Sr3H2Pb3O6F2 (P-3m1) was studied in ML-r²SCAN+rVV10 shifted to the HSE06 gap, where its Δn(589 nm) equals 0.05.
Sr2Cu7(AsO4)6 (P-1) was studied in ML-r²SCAN shifted to the HSE06 gap, where its Δn(589 nm) equals 0.09.
Within ML-r²SCAN+rVV10 shifted to the HSE06 gap, Na5AsS4Br2 (Amm2) is found to have a Δn(589 nm) of 0.03.
Within ML-r²SCAN shifted to the HSE06 gap, ZnCdS2 (P3m1) is found to have a Δn(589 nm) of 0.04.
Within ML-r²SCAN+U shifted to the HSE06 gap, Li4CrIO6 (C2) is found to have a Δn(589 nm) of 0.08.
SrMg2UVS8 (R3) was studied in ML-r²SCAN shifted to the HSE06 gap with spin–orbit coupling, where its Δn(589 nm) equals 0.22.
Cs5AtBr2Cl2 (I422) was studied in ML-r²SCAN+rVV10 shifted to the HSE06 gap, where its Δn(589 nm) equals 0.004.
CaLaON (Pmc21) was studied in ML-r²SCAN shifted to the HSE06 gap, where its Δn(589 nm) equals 0.13.
Al2CO (aluminum monoxycarbide) (P-4m2) was studied in ML-r²SCAN shifted to the HSE06 gap, where its Δn(589 nm) equals 0.14.
Ce3O4Cl (Cmcm) was studied in ML-r²SCAN+U shifted to the HSE06 gap, where its Δn(589 nm) equals 0.025.
Ga8Nb7PO32 (Cm) was studied in ML-r²SCAN shifted to the HSE06 gap, where its Δn(589 nm) equals 0.08.
Within ML-r²SCAN+rVV10 shifted to the HSE06 gap, K6Rb9Mn4Ga3Se3Br20 (C2/m) is found to have a Δn(589 nm) of 0.05.
Ho3Si2O8F (C2/c) was studied in ML-r²SCAN shifted to the HSE06 gap, where its Δn(589 nm) equals 0.03.
K2EuMgP2 (potassium europium magnesium phosphide) (Pmc21) was studied in ML-r²SCAN+rVV10 shifted to the HSE06 gap, where its Δn(589 nm) equals 0.3.
SbZnFeO5 (P21/c) was studied in ML-r²SCAN+U shifted to the HSE06 gap, where its Δn(589 nm) equals 0.07.
Within ML-r²SCAN shifted to the HSE06 gap, Rb2SbAgS4 (P2/m) is found to have a Δn(589 nm) of 0.4.